## TlIn3Se5 (C2/m)
ML-HSE06 hybrid DFT results
predicted E_gap: 1.99 eV

## monoclinic strontium gallium phosphide (SrGa2P2) (P2/m)
ML-HSE06 hybrid DFT results
predicted E_gap: 1.06 eV

## rhombohedral copper beryllium gallium oxide (CuBe3GaO5) (R3m)
ML-HSE06 hybrid DFT results
predicted E_gap: 3.59 eV

## rhombohedral rubidium potassium gallium hydride (RbKGa2H8) (R-3)
ML-HSE06 hybrid DFT results
predicted E_gap: 6.23 eV

## orthorhombic FO3Ru2 (Cmcm)
ML-HSE06 hybrid DFT results
predicted E_gap: 0.05 eV

## Cs6RbLi2V3O12 (C2/m)
ML-G0W0 with spin-orbit coupling results
predicted E_gap: 6.35 eV

## tetragonal strontium silver nickel antimonide (Sr2Ag3NiSb4) (P-4m2)
ML-HSE06 hybrid DFT results
predicted E_gap: 0.00 eV

## triclinic yttrium magnesium gallium selenide (YMg3Ga7Se15) (P-1)
ML-HSE06 hybrid DFT results
predicted E_gap: 2.15 eV

## tetragonal strontium copper zinc germanide (Sr2Cu4ZnGe3) (P-4m2)
ML-HSE06 hybrid DFT results
predicted E_gap: 0.00 eV

## PaAm2Se6 (Immm)
ML-HSE06 hybrid DFT results
predicted E_gap: 0.00 eV

## hexagonal HISeSr (P63mc)
ML-HSE06 hybrid DFT results
predicted E_gap: 4.48 eV

## tetragonal erbium molybdenum selenide (Er2MoSe5) (P4/m)
ML-HSE06 hybrid DFT results
remark: 4f levels left out
predicted E_gap: 0.08 eV

## monoclinic AlBCaO4 (P21)
ML-HSE06 hybrid DFT results
predicted E_gap: 6.84 eV

## tetragonal CrMn2Rh intermetallic (P4/mmm)
ML-HSE06 hybrid DFT results
predicted E_gap: 0.00 eV

## RbLiNpTe3 (Pc)
ML-HSE06 hybrid DFT results
predicted E_gap: 1.28 eV

## tetragonal thallium indium bromide (TlIn4Br5) (I4/m)
ML-HSE06 hybrid DFT results
predicted E_gap: 1.76 eV

## monoclinic Sb4SrTeZn (C2/c)
ML-HSE06 hybrid DFT results
predicted E_gap: 0.40 eV

## Sr4HfSiO8 (C2/m)
ML-HSE06 hybrid DFT results
predicted E_gap: 5.48 eV

## monoclinic AsIrRuSe2Te (Pc)
ML-HSE06 hybrid DFT results
predicted E_gap: 1.15 eV

## trigonal Al4Sb2Te3 (P-3m1)
ML-HSE06 hybrid DFT results
predicted E_gap: 1.37 eV

## tetragonal rubidium silver fluoride (Rb4Ag3F10) (I4/mmm)
ML-HSE06 hybrid DFT results
predicted E_gap: 0.00 eV

## C2H4O2SeMo (Pc)
ML-HSE06 hybrid DFT results
predicted E_gap: 2.84 eV

## monoclinic CaGeP3Sb (Cm)
ML-HSE06 hybrid DFT results
predicted E_gap: 0.15 eV

## rhombohedral potassium molybdenum sulfide (K2Mo3S4) (R-3)
ML-HSE06 hybrid DFT results
predicted E_gap: 1.45 eV